A fitted model's guesses for materials that may not exist:

Crystal & Symmetry & System & Theory & Remark & Result \\
\hline
Au (110) [Fm$\bar{3}$m]/InGaAs$_2$ (100) [P$\bar{4}$m2] [zincblende (110)] interface, coincidence cell 4 & - & - & ML-r2SCAN+rVV10 with HSE06 band edges & this method failed a lab check & electron barrier 0.16 eV \\
a-Ge$_{18}$As$_{25}$Te$_{57}$ (at.%) & - & - & an ML model of a learned potential & - & density 5.21 g/cm³ \\
barium strontium titanium fluoride (Ba$_2$SrTi$_3$F$_{14}$) & C2/c & Ba_Sr + Sr_Ba antisite pair, charge: 0 & ML-r²SCAN & - & energy to exchange two nearby atoms 0.28 eV \\
MgGa5 & P6/mmm & - & ML-r²SCAN & - & shear modulus 7.9 GPa \\
amorphous Mg52Si41Nb7 oxynitride with 17% N & - & - & ML-r²SCAN & a learned potential made the glass & predicted gap with tail states 3.10 eV \\
MgS$_2$Cl$_2$ in bilayer form & - & - & ML-r2SCAN+rVV10 & this method failed a lab check & work of separation 0.198 J/m² \\
LuScMo2W2O15 & P21/c & - & ML-r²SCAN & - & mean lattice thermal conductivity with one isotope of each element at 300 K by the Boltzmann equation in r2SCAN 1.18 W/(m K) \\
amorphous Si55Al25Hf20 oxide & - & - & ML-r2SCAN+rVV10 & a learned potential made the glass & formation energy -3.14 eV/atom \\
hafnium iodide (HfI$_2$) & P2$_1$/m & - & ML-r2SCAN and r2SCAN+rVV10 & - & electronic permittivity 11.4 \\
Tc3Mn on amorphous HfO2 & - & - & ML-r²SCAN & a learned potential made the glass; this method failed a lab check & effective work function 4.04 eV \\
Ca2LaSbN & P4/mmm & - & ML-r²SCAN & - & resistivity at 300 K 36.4 μΩ cm \\
HfC & Fm-3m & - & ML-PBEsol & - & resistivity at 300 K 12.7 μΩ cm \\
calcium titanium nitride (Ca$_{11}$Ti$_2$N$_{10}$) & Cm & - & ML-r²SCAN & - & bulk modulus 82 GPa \\
Hf$_5$Ir$_3$ intermetallic & P6$_3$/mcm & - & ML-r²SCAN & - & resistivity at 300 K 124 μΩ cm \\
Ba$_5$GeO$_4$Br$_6$(100) surface & C2/c & from the bulk band edges & ML-r2SCAN+rVV10 & - & ionization potential 5.80 eV \\
samarium holmium cobalt germanide (SmHo$_7$Co$_8$Ge$_{24}$) & Imm2 & (110) surface & ML-r²SCAN & - & work function 4.14 eV \\
LaSiAlO$_5$ & P3$_1$ & at 300 kelvin & ML-r²SCAN & - & isotopically pure lattice thermal conductivity 3.02 W/(m K) \\
CdF$_2$ (110) [Fm$\bar{3}$m] on BaAl$_2$Te$_4$ (100) [P4/nbm] & - & - & ML-r2SCAN+rVV10 with HSE06 band edges & - & valence offset (film less substrate) -4.00 eV \\
Ti$_3$Sb/F-terminated diamond (111) & - & - & ML-r²SCAN & - & interface energy -4.49 J/m² \\
YCu2 on Si(001) & - & - & ML-r2SCAN with HSE06 band edges & this method failed a lab check & electron barrier 0.17 eV \\
MgGeS2Br2 & I-42d & temperature: 300 & ML-r²SCAN & - & mean lattice thermal conductivity with one isotope of each element at 300 K by the Boltzmann equation in r2SCAN 0.88 W/(m K) \\
YSe2 & P4/nmm & - & ML-r2SCAN+rVV10 & - & shear modulus 40.1 GPa \\
Zr$_3$CTe & Cmcm & neutral Te monovacancy, Te-rich & ML-r²SCAN & - & formation energy 3.65 eV \\
tin sulfide (SnS) & P3m1 & - & ML-r2SCAN+rVV10 & without LO-TO splitting & highest zone-center phonon 263 cm-1 \\